Surrogate-model predictions

According to ML-estimated r²SCAN+rVV10, the Cu(001)–W-terminated tungsten carbide-type WC(0001) interface (remark: this method has passed no lab check, and failed one on pairs that react) has a reversible work per unit area to separate the interface into two free surfaces of 4.5 J/m².
According to ML-estimated r²SCAN+rVV10, the Pd(001)–fluorite-type BaF$_2$(110) interface (remark: this method failed a lab check: a work of adhesion's change between two substrates) has a reversible work per unit area to separate the interface into two free surfaces of 0.5 J/m².